Within ML-r²SCAN+rVV10, a-SiO2-MgO-Al2O3 (42.5 mol% MgO and 3.6 mol% Al2O3, balance SiO2) (remark: a learned potential made the glass) is found to have a formation energy relative to the pure elements of -3.00 eV atom⁻¹.

amorphous Zn60Al24W16 oxide was studied in ML-r²SCAN+rVV10 (remark: a learned potential made the glass), where its formation energy relative to the pure elements equals -2.15 eV atom⁻¹.